Source of all values: a machine-learned model estimating the named method's output, not calculations or measurements. Some random noise has been added.

The ML-predicted r2SCAN result for the bulk-to-interface segregation energy of the Ru interstitial at the boundary between Ge(111) and a film of Hf5Si3 (remark: an idealized interface) is -2.6 eV.
With the ML-predicted r2SCAN functional, the interfacial segregation energy for a-Zr0.7La0.3O1.85 on Si(001) with Ga on the Si sublattice at the interface (remark: an idealized interface; a learned potential made the glass) works out to about -0.1 eV.
Method: ML-predicted r2SCAN; property: segregation energy per atom (most stable interface position minus a position inside the semiconductor); structure: a single Hf interstitial at the PdSn/Si(111) interface (remark: an idealized interface); value: -3.14 eV.
In ML-predicted r2SCAN, the segregation energy associated with one S atom in an interstitial position at the junction of In and Si(110) (remark: an idealized interface) is about -3.7 eV.
We report the ML-predicted r2SCAN interfacial dopant segregation energy for a single W interstitial at the boundary between Si(001) and a film of a-Y0.8Al0.2O1.5 (remark: an idealized interface; a learned potential made the glass) as 0.3 eV.
With ML-predicted r2SCAN, the best-site segregation energy for the O_i defect at the interface that Si(111) forms with ScIr (remark: an idealized interface) is -1.2 eV.
